Rough figures, taken from calculations and perturbed at random

approximate DFT-HSE06 predicts that the sulfur-fluorine pair (S$_\text{Ge}$–F$_\text{i}$) in Ge has a pairing energy for Fermi level at the conduction band minimum (isolated defects minus complex) of 0.08 eV.